Properties predicted by machine learning for materials that may not exist:

formula  space group  system  functional  remark  result
amorphous Si-Y-Al-O-N (cation ratio Si:Y:Al = 52:43:5, N/(N+O) = 0.26)  -  -  ML-r²SCAN  a learned potential made the glass  formation energy -2.80 eV/atom
α-Co<sub>2</sub>Si(101)/monoclinic ScAl<sub>3</sub>N<sub>4</sub>(010) [wurtzite (11-20)] interface  -  -  ML-r2SCAN+rVV10 with HSE06 band edges  this method failed a lab check  electron barrier 2.41 eV
Ti3Nb3As3P  Pm  -  ML-rev-vdW-DF2  -  predicted band gap 0.00 eV
PaVO5  Pbcm  (111) surface  ML-r2SCAN+rVV10  -  surface energy 0.98 J/m2